Note: every value here is a machine-learned estimate of the named method's result; none was calculated or measured. Some random noise has been added.

Turning to a single Hf interstitial attached to a vacancy decorated with four Al on adjacent substitutional sites in silicon, the ML-HSE06 capture energy (drop in energy on adding one neutral interstitial to the neutral cluster) amounts to 1.5 eV.
Within the ML-HSE06 approximation, the binding energy (separated minus paired, all defects neutral) for a defect pair in SiGe, ordered as zinc blende (the real alloy is random) with Sr substituting for Si next to the Sc_i defect takes the value 2.73 eV.
For a single Nb interstitial held at a vacant site bordered by three B in substitutional positions in Si, the interstitial binding energy (relative to the existing neutral cluster and a distant neutral interstitial, positive if bound) expected from ML-HSE06 is about 3.9 eV.
If you need the total binding energy for a single Zn3MgV defect in Si (Fd-3m) (remark: all defects neutral), ML-HSE06 gives 6.6 eV.
Q: What is the ML-HSE06 neutral-state binding energy for an interstitial Nb atom in the first coordination shell of an interstitial Li atom in silicon? A: 1.0 eV.
